Machine-learning estimates, not calculations

With ML-predicted r2SCAN+rVV10, we obtain for rhombohedral KSmS2 (10-14)/orthorhombic AlO2H (100) a work of separation per unit area of 0.52 J/m². Calculations on cubic LaNi2 (111)/CaCu5-type ThIr5 (11-21) with ML-predicted r2SCAN+rVV10 yield a work of separation per unit area of 3.54 J/m². With ML-predicted r2SCAN+rVV10, we obtain for Immm K2PtS2(001) on P42/nmc ZrO2(100) a work of separation per unit area of 0.54 J/m². With ML-predicted r2SCAN+rVV10, we obtain for hcp Tl (0001)/orthorhombic TiGe2 (010) a work of separation per unit area of 1.07 J/m².